Estimated by a model fitted to DFT

## 4H-SiC, As on C's site next to Mn on C's site
ML-HSE results
E_bind (As_{C}^{1+} + Mn_{C}^{2+} -> (As_{C}-Mn_{C})^{3+}, positive if bound): -0.63 eV

## bixbyite In2O3 (Ia-3), Ga on O's site next to Zr on In's site
ML-estimated HSE results
E_bind (Ga_{O}^{3+} + Zr_{In}^{1+} -> (Ga_{O}-Zr_{In})^{4+}, positive if bound): -1.02 eV